Surrogate-model predictions for known or invented materials (not simulated directly).

actinium nitride (P6₃mc, hexagonal)
functional: ML-r2SCAN
isotope-pure κ_ph at T = 300 K, averaged over directions (BTE, r2SCAN): 26.2 W m-1 K-1

Rb6La3Y4MgAlSe16 (P-1), temperature: 300
functional: ML-r²SCAN+rVV10
isotope-pure κ_ph at T = 300 K, averaged over directions (BTE, r2SCAN): 1.01 W m-1 K-1

potassium bismuth scandium selenide K₃Bi₂ScSe₆ (C2/m, monoclinic), temp. 300 K
functional: ML-r²SCAN+rVV10
lattice thermal conductivity without isotope scattering: 1.48 W m-1 K-1

Cu2Ta2O7 (Fddd), at 300 K
functional: ML-r2SCAN
lattice thermal conductivity without isotope scattering: 5.5 W m-1 K-1